amorphous Cu87Ti13 oxide by ML-r²SCAN with HSE06's shift (remark: a learned potential made the glass; this method failed a lab check) => estimated Tauc-plot optical bandgap 3.38 eV
amorphous La69Ca24B7 oxide by ML-r²SCAN with HSE06's shift (remark: a learned potential made the glass; this method failed a lab check) => estimated Tauc-plot optical bandgap 4.83 eV
amorphous Si63Ba16Zr15Ca6 oxynitride with 16% N by ML-r²SCAN with HSE06's shift (remark: a learned potential made the glass; this method failed a lab check) => estimated Tauc-plot optical bandgap 4.68 eV
amorphous Y60Hf22Zr18 oxide by ML-r²SCAN with HSE06's shift (remark: a learned potential made the glass; this method failed a lab check) => estimated Tauc-plot optical bandgap 5.35 eV